# Predictions of a model fitted to DFT for known or invented materials

## Mn$_{2}$Cr$_{3}$Si$_{2}$ (P6$_{3}$mc)
ML-r2SCAN results
plasma energy: 1.52 eV